formula  space group  case  method  remark  result
Sr2Sn2O5  Cmc21  -  ML-r2SCAN+rVV10  -  electron effective mass 0.69 m_e
CaAl2O4  Fd-3m  -  ML-r²SCAN  -  static dielectric constant 10.7
Cu(NO3)2 (0001)  P-3  -  ML-r2SCAN+D4  -  ionization potential 7.30 eV
Si0.7Hf0.3O2 on a SiGe substrate  -  -  ML-r2SCAN with hybrid band edges  a learned potential made the glass; this method failed a lab check  electron barrier 3.07 eV
MnNb2V7Tc2  P4/mnc  -  ML-r²SCAN  -  bulk modulus 194 GPa
Li2RaGeS4  I-42m  (Ge_Li + Li_Ge) defect complex, charge: 0  ML-r²SCAN  -  energy to exchange two nearby atoms 2.38 eV
Nb2C  P-3m1  Nb migration by the vacancy mechanism, path: the easiest  ML-r2SCAN on a learned potential's paths  -  migration barrier 2.55 eV
TaWRe  I4mm  (103) surface  ML-r²SCAN  -  work function 4.56 eV
film of cubic SiGe(110) on rhombohedral Bi2Se3(0001)  -  -  ML-r2SCAN+rVV10  this method failed a lab check  work of separation 0.62 J/m²
In5Al3(GaO3)8  R-3  Vac_O×, O-rich conditions  ML-r²SCAN  -  formation energy 4.70 eV
BiSb3Se6  P4mm  -  ML-r2SCAN and r2SCAN+rVV10  -  static dielectric constant 136
Rb3Ba2NaP4O14  P-1  (001) surface  ML-r²SCAN  -  ionization potential 5.32 eV